Estimated by a model fitted to DFT

ZnSiO3 (100) deposited on Ge (111) | ML-r²SCAN+rVV10 | separation work 1.25 J/m2
P-3m1 MgO2H2(0001) on I41/a SrZnF4(101) | ML-r²SCAN+rVV10 | separation work 0.65 J/m2
NiAs (10-10) deposited on MgSe (100) | ML-r²SCAN+rVV10 (remark: this method failed a lab check: work of separation) | separation work 0.4 J/m2
TiW (100) [bcc (100)] deposited on Pt2Si (100) | ML-r²SCAN+rVV10 | separation work 4.18 J/m2
SrAg5 (0001) deposited on Ti2O3 (01-12) | ML-r²SCAN+rVV10 | separation work 1.36 J/m2
VH2 (111) deposited on NbSe2 (0001) | ML-r²SCAN+rVV10 | separation work 1.2 J/m2
C2 Ni5Ge3(110) on Pm-3m LiTl(100) | ML-r²SCAN+rVV10 | separation work 2.12 J/m2
BaNb7O9 (001) deposited on LaSeF (10-12) | ML-r²SCAN+rVV10 (remark: this method failed a lab check: work of separation) | separation work 1.24 J/m2
Sb2Te (0001) deposited on AlSb (111)B | ML-r²SCAN+rVV10 (remark: this method failed a lab check: work of separation) | separation work 0.48 J/m2
hexagonal BN (0001) deposited on hexagonal GaN (0001)B | ML-r²SCAN+rVV10 | separation work 0.52 J/m2
TiSi2 (021) (Cmcm) deposited on GdScO3 (100) | ML-r²SCAN+rVV10 (remark: this method failed a lab check: work of separation) | separation work 1.4 J/m2
CuBSe2 (110) deposited on LiTa3O8 (110) | ML-r²SCAN+rVV10 | separation work 0.48 J/m2